Learned estimates of DFT results for real and hypothetical materials (not calculations)

With ML-r²SCAN with spin–orbit coupling, we obtain for Cs4AgLiGa2F12 [R-3m] a valence spin splitting of 0.00 meV.
With ML-r2SCAN, we obtain for SrLi<sub>2</sub>P<sub>2</sub>O<sub>7</sub> [C2/c, no. 15] a distance to the next valence band of 0.002 eV.
With ML-r2SCAN, we obtain for GaPtRh<sub>3</sub> [C2/c, no. 15] a plasmonic quality −ε1/ε2 at 633 nm of 0.56.
Calculations on WZn<sub>3</sub>Hf<sub>2</sub>Er<sub>4</sub>C<sub>2</sub> [P4/nmm, no. 129] with ML-r2SCAN yield a reflectance (550 nm) of 50.2 %.
With ML-r2SCAN, we obtain for Fe<sub>2</sub>B<sub>2</sub>Al<sub>7</sub> [C2/m, no. 12] a density of 3.86 g/cm³.
Calculations on AlTbC<sub>2</sub> [Pnma, no. 62] with ML-r2SCAN yield a reflectance (550 nm) of 36.2 %.
Calculations on PdTiCaSrO<sub>6</sub> [P2<sub>1</sub>2<sub>1</sub>2<sub>1</sub>, no. 19] (T/K = 300) with ML-r2SCAN yield an isochoric heat capacity of 2.79 MJ/(m³ K).
With ML-r2SCAN, we obtain for Cu<sub>3</sub>ZnCa<sub>7</sub>Si [I4/mmm, no. 139] (remark: probably metallic, and in good metals electrons carry most of the heat) a minimum lattice thermal conductivity of 0.609 W/(m K).